TiTc (111)/SrS (100) stack
functional: ML-r²SCAN+rVV10
remark: this method failed a lab check
interface separation energy: 1.47 J/m2

ordered GaSb₀.₂₅As₀.₇₅ (P4̄3m), As–Sb antisite pair, charge: 0
functional: ML-r²SCAN+rVV10
energy required to interchange two atoms on nearby lattice sites: -0.22 eV